- Ni2Te4I in I4mm: ML-r²SCAN+rVV10 bulk modulus 38.9 GPa
- CaCl2F4 in Fddd: ML-PBE0 static dielectric constant 10.4